# Output of a DFT surrogate for possibly hypothetical materials

When the interface between VPt2 and ZnTe(001) is calculated with ML-r²SCAN, the interface energy is 1.15 J/m².
When the interface between NbIr3 and ZnO(0001) is calculated with ML-r²SCAN, the interface energy is 1.30 J/m².
When WGe2 on AlN(0001) is calculated with ML-r²SCAN, the interface energy is 2.36 J/m².
When the interface between TaNi2 and GaSb(100) is calculated with ML-r²SCAN, the interface energy is 0.90 J/m².